{"formula": "Ti3AlO", "sg": "Pm-3m", "xc": "ML-r2SCAN", "absorptive part ε_2 of the complex permittivity for 633 nm light": 22.0}